Approximate values from a learned model for known or invented materials

When AgLaO8W2 in I-4, tetragonal is calculated with ML-r2SCAN meta-GGA, the electron mass (in the ab plane) is 1.5 m_e.